Estimated by a model fitted to DFT

## monoclinic HfO2, calcium–manganese defect pair (Ca_Hf–Mn_i)
ML-predicted HSE results
remark: shallow levels aren't counted
transition level above valence band (+2/+1): 1.99 eV

## zinc-blende GaP [F-43m], In on Ga's site next to a vacancy of P
ML-predicted HSE results
remark: shallow levels aren't counted
transition level above valence band (+1/-1): 1.17 eV